Estimated by a model fitted to DFT

{"compound": "2H-WSe2", "space_group": "P63/mmc", "system": "Ca in place of one W atom next to Ta substituting for W", "method": "ML-HSE06", "equilibrium binding energy at the conduction band's bottom [eV]": -1.23}
{"compound": "polar orthorhombic HfO2", "system": "nearest-neighbor pair of strontium replacing a hafnium atom and sulfur replacing an oxygen atom", "method": "ML-predicted HSE06", "binding energy for S_O(0) + Sr_Hf(-2) → S_O–Sr_Hf(-2) [eV]": 0.33}
{"compound": "4H-SiC", "system": "Pt substituting for Si next to a vacancy on the C site", "method": "surrogate HSE06", "binding energy with pair and constituents neutral [eV]": 3.78}
{"compound": "GaSb", "space_group": "F-43m", "system": "Mn_int in the 0 charge state, zinc-blende", "method": "ML-HSE06", "diffusion barrier [eV]": 0.48}
{"compound": "zinc-blende GaAs", "space_group": "F-43m", "system": "As_Ga-In_Ga pair", "method": "ML-predicted HSE06", "defect-pair binding energy for As_Ga(0) + In_Ga(0) → As_Ga–In_Ga(0) [eV]": 0.08}
{"compound": "corundum (Al2O3)", "system": "Li_Al-V_O pair", "method": "ML-estimated HSE06", "defect-pair binding energy for Li_Al(0) + v_O(+2) → Li_Al–v_O(+2) [eV]": 1.29}
{"compound": "monoclinic ZrO2", "system": "interstitial Ru atoms with charge +2", "method": "ML-estimated r2SCAN", "migration barrier [eV]": 3.54}
{"compound": "germanium", "system": "Au_Ge-Li_i complex", "method": "ML-HSE06", "association energy for Au_Ge(-2) + Li_i(+1) → Au_Ge–Li_i(-1) [eV]": 0.81}
{"compound": "orthorhombic Si2N2O", "system": "complex of a carbon atom occupying an oxygen site and a beryllium interstitial", "method": "surrogate HSE06", "charge-conserving binding energy for C_O(-1) + Be_i(+2) → C_O–Be_i(+1) [eV]": 3.15}
{"compound": "cubic InP", "space_group": "F-43m", "system": "substitutional B on the In site next to the Sn_In substitutional defect", "method": "ML-estimated HSE06", "Fermi-level-dependent binding energy at mid-gap [eV]": -0.03}
{"compound": "α-quartz SiO2", "system": "migration of the vanadium interstitial, charge state +1", "method": "ML-predicted r2SCAN meta-GGA", "migration barrier [eV]": 0.76}
{"compound": "bulk 2H-WS2", "system": "nearest-neighbor pair of Mg replacing a W atom and Be at a W site", "method": "estimated HSE06", "complex binding energy, Be_W(-2) + Mg_W(-1) → Be_W–Mg_W(-3) [eV]": 0.15}
{"compound": "crystalline InGaZnO4, with Ga and Zn ordered in rows", "system": "1NN complex of Ta on the Zn sublattice with In at a site normally held by Ga", "method": "estimated HSE06", "binding energy for all-neutral constituents [eV]": 0.09}
{"compound": "SnO", "space_group": "P4/nmm", "system": "Co interstitial in charge state +1, tetragonal", "method": "estimated HSE06", "migration barrier [eV]": 0.68}
{"compound": "β-Si3N4", "system": "first-neighbour pair formed by the Na_Si substitutional defect and the C-on-N substitution", "method": "ML-estimated HSE06", "remark": "shallow levels aren't counted", "0/-1 charge-state transition energy above the VBM [eV]": 2.05}
{"compound": "diamond cubic Si", "space_group": "Fd-3m", "system": "Al on Si's site next to Au on Si's site", "method": "ML-estimated HSE06", "remark": "shallow levels aren't counted", "(+1/0) level measured from the valence band maximum [eV]": 0.13}